These calculated values have been blurred a little, so none is exact

We ran approximate DFT (r2SCAN) on Fe interstitial migration in Al₂O₃ [R3̄c] (corundum, q=+3, unpaired electrons: 1) (remark: 1 of the search's elastic bands or relaxations gave no result, which could hide a lower path; If the spin changes on the way, to 3 unpaired electrons, the barrier in r2SCAN in the smaller cell could be as low as 3.35 eV; If the spin changes on the way, to 5 unpaired electrons, the barrier in r2SCAN could be as low as 2.87 eV; In HSE06 the form with 5 unpaired electrons is 0.38 eV lower, and its own barrier is 2.80 eV) and found that its migration energy along [0 0 1] is 3.92 eV. When a complex of a Se-for-S substitution and a Nb-for-Mo substitution in 2H-MoS₂ is calculated with approximate hybrid DFT (HSE06), the binding energy Eb (Fermi energy at the conduction band edge, positive means attraction) is -0.15 eV.